Task: estimate the ML-r2SCAN result for NbO5V (space group P4/n).
Answer: frequency of the highest phonon mode 1071 cm-1